ML-HSE06 gives Sr3Si2B6O16 (P-1) a predicted band gap Eg of 7.59 eV.